These calculated values have been blurred a little, so none is exact

Q: What does approximate DFT-HSE06 give for the Sc_Hf–Ti_Hf center in polar orthorhombic hafnium dioxide (Pca2_1) (remark: the host may rearrange around Sc_Hf–Ti_Hf(+1); the host may rearrange around Sc_Hf–Ti_Hf(+2))?
A: The (2+/+) charge transition level below the CBM is 5.53 eV.